Estimates, from a fitted model

Columns: ML-estimated lattice part of the thermal conductivity [W/(m K)]; ML-estimated formation enthalpy per atom [eV/atom]; ML-estimated bulk modulus [GPa]; ML-estimated shear modulus [GPa]
Tl$_2$Ga$_{0.09}$Ge$_{0.91}$Te$_3$ (Imm2) is 0.306 -0.27 20.5 8.5
CrN$_{0.81}$Sb$_{0.19}$ is 11.0 -0.53 187 112
Cu$_2$Ga$_{0.09}$Ge$_{0.91}$Se$_3$ is 2.06 -0.31 47.6 21.8
CuIn$_{0.36}$Al$_{0.64}$Te$_2$ is 4.04 -0.41 48.8 22.2
TmPdSb is 5.6 -1.2 100 47.4
As$_2$BaSn$_2$ is 2.11 -0.63 48.6 27.7
Rb$_3$P$_7$Si is 1.14 -0.49 20.6 11.9
SiTe is 4.87 -0.15 31.6 18.9
Sr$_{0.94}$Ni$_{0.32}$Fe$_{3.68}$Sb$_{12.08}$ is 1.55 -0.19 87 50
Ag$_4$Sb$_3$I$_{13}$S$_{36}$ is 0.71 -0.06 13.4 7.2
Rb0.15K0.85ZnBi is 1.16 -0.36 25.9 14.0
RuGe$_{0.3}$Sb$_2$Te$_{0.7}$ (Im-3) is 1.70 -0.29 89 49.6
TmZn0.9S0.1 is 3.28 -0.56 71 38.9
Eu$_{0.21}$Mo$_{0.79}$P is 8.2 -0.78 151 92
La$_{0.89}$Fe$_{3.25}$Rh$_{0.75}$Sb$_{12.02}$ is 1.38 -0.25 91 56
LaIn$_3$Si$_4$O$_{12}$ is 2.48 -2.7 88 38.9
YbZn2Bi2 is 2.15 -0.41 46.0 19.4
ZrCo$_{0.93}$Ir$_{0.07}$Sb is 11.0 -0.8 138 82
BrCd$_2$Te$_2$ is 0.82 -0.57 26.1 10.8
Al$_2$Ba$_5$Sb$_6$ is 0.79 -1.0 33.4 19.2
Se$_{0.19}$PbS$_{0.81}$ is 1.36 -0.50 53 29.0
LuRh$_{0.8}$Co$_{0.2}$N is 5.4 -1.2 192 83
Li$_3$Rh$_{0.01}$Sb$_{0.99}$ is 1.76 -0.69 27.2 25.4
CsSr3N7O3 is 1.37 -1.2 41.3 20.5
RuGe$_{0.8}$Sb$_2$Te$_{0.2}$ is 2.08 -0.26 110 56
Pr0.89RuPt3Sb12.02 is 1.41 -0.45 96 41.3
LaAg$_{0.4}$Au$_{0.6}$F$_2$ (P4/nmm) is 1.61 -3.0 70 24.2
Ca$_3$EuAgSb$_3$ is 1.26 -1.1 42.4 27.4
Zr2TeI is 4.08 -0.9 53 28.6
Sm$_7$Te is 2.00 -0.42 41.4 23.2
Ca$_3$InSb$_3$ is 1.11 -0.9 39.2 22.5
Sm$_{0.225}$Pr$_{0.675}$Fe$_4$Sb$_{12}$ is 1.16 -0.22 89 55